Surrogate-model predictions

According to surrogate r2SCAN, vanadium diffusing interstitially in SiC in F-43m (3C, singly positive) has a migration barrier of 2.76 eV.